tetragonal Ti₂AuHf (P4/mmm, #123)
functional: ML-r2SCAN
ε″ (interband, 2 eV): 21.0

rhombohedral SrTbAl₁₁Fe₁₀Mo₂ (R-3, #148)
functional: ML-r2SCAN
ε″ (interband, 2 eV): 20.8

tetragonal Cd₄Ag (I4/m, #87)
functional: ML-r2SCAN
ε″ (interband, 2 eV): 12.1

Zr4Mn5Sn2Mo (Pc)
functional: ML-r2SCAN
ε″ (interband, 2 eV): 21.8

cubic V₆AuSb (Pm-3, #200)
functional: ML-r2SCAN
ε″ (interband, 2 eV): 29.2

tetragonal Pt₉Ga₂Bi (P4/mmm, #123)
functional: ML-r2SCAN
ε″ (interband, 2 eV): 42.5

AuPd2SbP (I4/mmm)
functional: ML-r2SCAN
ε″ (interband, 2 eV): 17.9

hexagonal Sr₂RhGa₃ (P6₃/mmc, #194)
functional: ML-r2SCAN
ε″ (interband, 2 eV): 17.6

orthorhombic LaFeCo₄ (Cmcm, #63)
functional: ML-r2SCAN
ε″ (interband, 2 eV): 23.3

tetragonal LaCo₂SnP (P4/nmm, #129)
functional: ML-r2SCAN
ε″ (interband, 2 eV): 15.2

tetragonal SrPd₂In₇ (I4/mmm, #139)
functional: ML-r2SCAN
ε″ (interband, 2 eV): 18.7

tetragonal Hf₄Zr₃Ti₂Cu (P4/mmm, #123)
functional: ML-r2SCAN
ε″ (interband, 2 eV): 19.1